Q: What does ML-r²SCAN+rVV10 with HSE06 band edges give for a MAX-phase Zr₂InN(0001) contact on scheelite-type CaWO₄(001) (remark: this method failed a lab check)?
A: The electron barrier is 0.73 eV.

Task: estimate the ML-r2SCAN result for SnSc₂Te₄ in Pnma.
Answer: shear modulus 21.9 GPa

Task: estimate the ML-r2SCAN result for FrGa in P4/mmm.
Answer: bulk modulus 12.5 GPa

Task: estimate the ML-r2SCAN result for SrCrTeO6 in P-31c.
Answer: bulk modulus 108 GPa